ML estimates (not calculations):

PrPdHg [No. 189], (11-20)-oriented surface
functional: ML-r2SCAN meta-GGA
adsorption energy of O by r2SCAN: -1.84 eV

Al2Te2S [No. 166], (0001)-oriented surface
functional: an ML model of the study of adsorption in HSE06 (starting from r2SCAN's structures)
adsorption energy of H2O by HSE06: -0.21 eV